Machine-learning estimates for real and hypothetical materials (not simulated directly)

Task: estimate the ML-r²SCAN+rVV10 result for V(110)/YB$_{6}$(111) (calcium hexaboride structure) (remark: this method failed a lab check).
Answer: interface separation energy 3.82 J m⁻²

Task: estimate the ML-HSE06 result for SiO$_{2}$–MgO–Ta$_{2}$O$_{5}$ glass (68.8 mol% SiO$_{2}$, 27.1 mol% MgO, 4.2 mol% Ta$_{2}$O$_{5}$) (remark: a learned potential made the glass).
Answer: estimated E$_{g}$ (with band tails) 5.32 eV

Task: estimate the ML-r2SCAN result for orthorhombic PtCu$_{2}$Pd$_{2}$ in Cmmm.
Answer: estimated band gap 0.00 eV

Task: estimate the ML-r2SCAN result for the HfAl$_{3}$/ZnS(001) contact.
Answer: interface energy 0.62 J m⁻²

Q: What does ML-r2SCAN give for orthorhombic Mg$_{4}$Al$_{7}$Si$_{10}$Mo$_{2}$C in Imm2 (remark: without LO-TO splitting)?
A: The ω$_{max}$(Γ) is 595 1/cm.

Q: What does ML-r²SCAN+rVV10 give for Pn-3m Cu$_{2}$O(111)/P3$_{1}$21 ZnH$_{2}$(10-11) (remark: this method failed a lab check)?
A: The work of separation per unit area is 1.35 J m⁻².

Task: estimate the ML-r2SCAN result for orthorhombic Sr$_{3}$Ag$_{7}$Sb$_{4}$ in Pbam.
Answer: formation enthalpy -0.53 eV atom⁻¹

Task: estimate the ML-r²SCAN+rVV10 result for Fm-3m SrF$_{2}$(111)/Fdd2 Sr$_{3}$P$_{4}$(110) (remark: this method failed a lab check).
Answer: work of separation per unit area 0.52 J m⁻²

Q: What does ML-r2SCAN give for rhombohedral K$_{4}$LaNp$_{3}$O$_{12}$ in R-3m?
A: The formation enthalpy is -2.96 eV atom⁻¹.

Task: estimate the ML-r2SCAN result for Al4Rh2O9 in P-1 (remark: without LO-TO splitting).
Answer: ω$_{max}$(Γ) 805 1/cm

Q: What does ML-r²SCAN on a learned potential's paths give for oxygen vacancy diffusion in triclinic C$_{8}$H$_{6}$CrO$_{4}$ in P-1 (ion charge: -2, path: the easiest)?
A: The migration energy ΔE$_{m}$ is 1.19 eV.

Task: estimate the ML-r²SCAN+U result for cubic TbCu₃Y₄O₁₂ in Im3̄.
Answer: compression modulus 165 GPa